Cl9 Nb3 Rb2 in C2/m, #12 was studied in ML-r2SCAN+rVV10, where its energy offset between the first and second valence bands equals 0.87 eV.
Within ML-HSE06, Ba3P2S8 (barium tetrathiophosphate) in R-3c, #167 is found to have a high-frequency polarizability α_∞ of 44 Å³ per formula unit.
Within ML-r2SCAN, Ca3I2O3 in Cmcm is found to have an elastic stiffness C33 of 73 GPa.
Within ML-r2SCAN, Al2 Fe4 Mn3 Nb3 Si6 in Pmmm, #47 is found to have a Debye temperature θ_D from the average phonon frequency of 517 K.
NaCaBe2(BO3)2F in Cc was studied in ML-r2SCAN, where its piezoelectric voltage constant g_33 maximized over crystal orientation equals 51 mV m/N.
Within ML-r2SCAN, Mo3Cr5 in Cmmm is found to have a transport spin polarisation of -2 %.
Ga16 Mo7 Y6 in Fm-3m, #225 was studied in ML-r2SCAN, where its speed of sound (transverse waves) equals 3.0 km s⁻¹.
Within ML-r2SCAN, Ag3 Al8 La3 in Immm, #71 is found to have an energy of cohesion of 3.9 eV per atom.
Within ML-r2SCAN, Bi1 O4 Sc1 in I41md, #109 is found to have an elastic stiffness C13 of 125 GPa.
Within ML-r2SCAN, Ag1 Mg4 Pd5 in P4/mmm, #123 is found to have an interband part of Im ε(ω) at a photon energy of 2 eV of 10.
Within ML-r2SCAN, RbSr4Ti4AsO14 in P213 is found to have a predicted minimum direct band gap of 3.1 eV.
Within ML-r2SCAN, Al2 Ba6 Mg1 in Immm, #71 is found to have an rms electron group velocity at E_F of 1.9 ×10⁵ m/s.
Ga1 Ir1 Mo2 Sc4 in R-3m, #166 was studied in ML-r2SCAN, where its absorption cross section per unit volume of a small sphere in water from 400 to 700 nm equals 15 μm²/μm³.
Co2 Ir1 Pt1 in I4/mmm, #139 was studied in ML-r2SCAN, where its magnetisation μ_0M equals 1.15 T.
Na1 S8 W2 Y1 in P63mc, #186 was studied in ML-r2SCAN, where its vibrational energy at 0 K equals 40 meV per atom.
Within ML-r2SCAN+U shifted to the HSE06 gap, K4 Np1 O12 U3 in Im-3m, #229 is found to have a predicted onset–gap separation (E_onset − E_gap) of 0.95 eV.